ML-r2SCAN+rVV10 with HSE06 band edges gives a hexagonal SrAg5(0001) contact on orthorhombic Sb2S3(100) (remark: this method failed a lab check) a barrier height ΦBn of 0.37 eV.